Machine-learning estimates for known or invented materials:

ML-r²SCAN+rVV10 predicts that the FeAl<sub>6</sub>(100)/RbIO<sub>3</sub>(11-20) interface (remark: this method failed a lab check) has a work of separation of 2.67 J/m^2.
ML-r²SCAN+rVV10 predicts that the Pd<sub>3</sub>B(001)/TiSi<sub>2</sub>(001) (Fddd) interface (remark: this method failed a lab check) has a work of separation of 3.66 J/m^2.
ML-r²SCAN+rVV10 gives I-4 ZnAl2Te4(100) on Pmn21 Te2SO7(010) (remark: this method failed a lab check) a work of separation of 0.12 J/m^2.
ML-r²SCAN+rVV10 gives Pm-3m VTc(100) on P4/mmm FePt(101) (remark: this method failed a lab check) a work of separation of 4.53 J/m^2.
ML-r²SCAN+rVV10 gives the Pd<sub>3</sub>B(010)/Xe(111) interface (remark: this method failed a lab check) a work of separation of 0.35 J/m^2.
ML-r²SCAN+rVV10 gives the Sr<sub>2</sub>NI(10-11)/Si(110) interface, lattice match 2 (remark: this method failed a lab check) a work of separation of 0.64 J/m^2.
ML-r²SCAN+rVV10 predicts that the Ti<sub>6</sub>O(0001)/NbAs(001) interface (remark: this method failed a lab check) has a work of separation of 4.85 J/m^2.
ML-r²SCAN+rVV10 gives P-3m1 MgBr2(0001) on P-4m2 AlInAs2(112) [zincblende (110)] (remark: this method failed a lab check) a work of separation of 0.17 J/m^2.
ML-r²SCAN+rVV10 predicts that the Ir<sub>2</sub>Si(010)/Cu<sub>2</sub>HgSiTe<sub>4</sub>(001) interface (remark: this method failed a lab check) has a work of separation of 1.59 J/m^2.
ML-r²SCAN+rVV10 predicts that Pm-3m Cu3Au(100) on Fm-3m TiN(100) (remark: this method failed a lab check) has a work of separation of 1.95 J/m^2.
ML-r²SCAN+rVV10 predicts that the PtGe(001)/La<sub>2</sub>O<sub>2</sub>Se(01-11) interface (remark: this method failed a lab check) has a work of separation of 0.91 J/m^2.
ML-r²SCAN+rVV10 gives the cubic GeTe(100)/rhombohedral Al<sub>2</sub>O<sub>3</sub>(01-12) interface (remark: this method failed a lab check) a work of separation of 0.57 J/m^2.
ML-r²SCAN+rVV10 predicts that the NdOCl(001)/RbErS<sub>2</sub>(10-11) interface (remark: this method failed a lab check) has a work of separation of 0.30 J/m^2.
ML-r²SCAN+rVV10 predicts that Im-3m Mo(111) on F-43m GaP(110) (remark: this method failed a lab check) has a work of separation of 3.02 J/m^2.
ML-r²SCAN+rVV10 gives P21/m TaS3(10-1) on I41/a HfGeO4(112) (remark: this method failed a lab check) a work of separation of 0.51 J/m^2.
ML-r²SCAN+rVV10 predicts that Fm-3m Pd(100) on Pnma GdGaO3(001), fit 2 (remark: this method failed a lab check) has a work of separation of 1.69 J/m^2.
ML-r²SCAN+rVV10 gives the MoN(11-20)/BaHI(001) interface (remark: this method failed a lab check) a work of separation of 0.69 J/m^2.
ML-r²SCAN+rVV10 predicts that the LiBr(110)/Ag<sub>2</sub>SiO<sub>3</sub>(001) interface (remark: this method failed a lab check) has a work of separation of 0.98 J/m^2.
ML-r²SCAN+rVV10 gives the VRh<sub>3</sub>(111)/Ga<sub>4</sub>GeO<sub>8</sub>(20-1) interface (remark: this method failed a lab check) a work of separation of 1.44 J/m^2.
ML-r²SCAN+rVV10 gives Fm-3m NaBr(100) on Fd-3m ZnAl2O4(110) (remark: this method failed a lab check) a work of separation of 0.57 J/m^2.
ML-r²SCAN+rVV10 gives I41/amd GdVO4(100) on F-43m CdS(111)A (remark: this method failed a lab check) a work of separation of 0.68 J/m^2.
ML-r²SCAN+rVV10 predicts that the Au(111)/TaON(11-1) interface (remark: this method failed a lab check) has a work of separation of 0.87 J/m^2.
ML-r²SCAN+rVV10 gives the A15 W(100)/BaMg<sub>2</sub>P<sub>2</sub>(0001) interface (remark: this method failed a lab check) a work of separation of 2.40 J/m^2.
ML-r²SCAN+rVV10 predicts that the SrZnF<sub>4</sub>(001)/hexagonal CdS(11-20) interface (remark: this method failed a lab check) has a work of separation of 0.63 J/m^2.